a-B-Hf-Ta (12 at.% Hf and 11 at.% Ta, balance B) | ML-r²SCAN (remark: a learned potential made the glass; the modulus is about 15% above a fully relaxed glass's) | modulus of elasticity in tension 254 GPa
Y6Al2PtC (space group Fm-3m, cubic), (110) surface plane | ML-r²SCAN | work function Φ 2.77 eV
Sr4Au3Sn (space group Pmm2, orthorhombic), V_{Sr} (q = 0), strontium chemical potential at its upper limit | ML-r²SCAN | formation energy E_f 2.19 eV
Cu host with Ca solute at T = 650 K | ML-r²SCAN | ΔG_seg at grain boundaries -1.36 eV
CaYb2O4 (space group Pnma, orthorhombic), (001) surface plane | ML-r²SCAN+rVV10 | VBM depth below vacuum 4.92 eV
CaCoC2 (space group Cc, monoclinic), (33-1) surface plane | ML-RPBE | RPBE ΔE_ads(*H) -0.66 eV
amorphous tin indium gallium zirconium oxide (In/(Sn+In+Ga+Zr) = 0.29, Ga/(Sn+In+Ga+Zr) = 0.27, Zr/(Sn+In+Ga+Zr) = 0.15) | ML-r²SCAN+rVV10 (remark: a learned potential made the glass) | ΔEf -2.12 eV per atom
Fe2Sn13 (space group P-1, triclinic), (001) surface plane | ML-r²SCAN | work function Φ 4.25 eV
FePt2Ag (space group R-3m, rhombohedral), (10-14) surface plane | ML-r²SCAN | γ_surf 1.51 J/m²
a-S-As-Ge-Hf (27 at.% As, 26 at.% Ge and 12 at.% Hf, balance S) | ML-r²SCAN with HSE06's shift (remark: a learned potential made the glass; this method failed a lab check) | estimated Tauc gap energy ET 1.21 eV
La6In4Sb4Se11 (space group P6/mmm, hexagonal), 300 K | ML-r²SCAN | kL (no isotope scattering) 1.01 W/(m·K)
WSi2O6 (space group C2/c), (11-1) surface, from the bulk band edges | ML-r²SCAN+U | VBM depth below vacuum 6.43 eV
Na2ZnGeO4 (space group I-4, tetragonal) | ML-r²SCAN | lattice contribution to the thermal conductivity at room temperature (directional average, single isotope per element, r2SCAN + BTE) 5.5 W/(m·K)
Sc6Ir5Au (space group Cmmm, orthorhombic) | ML-r²SCAN | plasma frequency ωp 4.27 eV
Na3Bi2AuSe2O2 (space group C2/m), Bi on Se's site, in the growth that favours it most | ML-r²SCAN+rVV10 with HSE06 band edges (remark: further charges may be stable) | E_form (EF at midgap) 1.95 eV
Zn3Ge5Re4O6P10 (space group R3m) | ML-r²SCAN | estimated bandgap energy 1.15 eV
Fe3Co4In (space group P4/mmm, tetragonal) | ML-r²SCAN | estimated bandgap energy 0.00 eV
Tl2Mg2Si2O7 (space group P21, monoclinic), (100) surface plane | ML-r²SCAN | VBM depth below vacuum 5.93 eV
β-Al1.25In0.5Ga0.25O3/β-Al0.75Ga1.25O3 interface (substrate: β-Al2O3(−201)) | an ML model of a dielectric-dependent hybrid+SOC (remark: this method failed a lab check) | conduction band discontinuity ΔEc (positive if higher in the second layer) 0.14 eV
Si0.46875Ge0.53125/Si0.75Ge0.25 interface (substrate: Ge(001)) | ML-HSE06+SOC (remark: this method failed a lab check) | valence band discontinuity ΔEv (positive if higher in the first layer) 0.13 eV
a-Se-Sb-Ge-S (19 at.% Sb, 12 at.% Ge and 6 at.% S, balance Se) | ML-r²SCAN (remark: a learned potential made the glass) | static relative permittivity εr 14.6
ErGa6 (space group Cmcm), (111) surface | ML-r²SCAN | work function Φ 4.14 eV
Ti3Ta–amorphous Al2O3 interface | ML-r²SCAN (remark: a learned potential made the glass) | unrelaxed W_sep 3.96 J/m²
calcium orthosilicate (space group I-42m, tetragonal) | ML-r²SCAN | hole effective mass 4.3 m_0
KMn8O16 (space group P1, triclinic) | ML-HSE06 | high-frequency dielectric constant 5.69
monolayer MoTe2 supported on Tl(10-10) | ML-r²SCAN+rVV10 with HSE06 band edges (remark: this method failed a lab check) | Schottky barrier Φn 0.37 eV
CaSr2MoO6 (space group P1, triclinic) | ML-r²SCAN | electronic contribution to the dielectric constant from r2SCAN 4.14
Au8Sn2Si (space group C2/m, monoclinic) | ML-r²SCAN | estimated bandgap energy 0.00 eV
Cs2K2ZnAs2 (space group R-3m, rhombohedral) | ML-r²SCAN+rVV10 | hole effective mass 1.86 m_0
hexagonal WB2(0001) deposited on cubic TmN(100) | ML-r²SCAN+rVV10 with HSE06 band edges (remark: this method failed a lab check; 4f levels left out) | Schottky barrier Φn -0.12 eV
Cs3LaB2O6 (space group P-3m1, trigonal) | ML-HSE06 | estimated bandgap energy 4.43 eV
Fr2NaSrAs2 (space group R-3) | ML-r²SCAN+rVV10 | bulk modulus B 18.7 GPa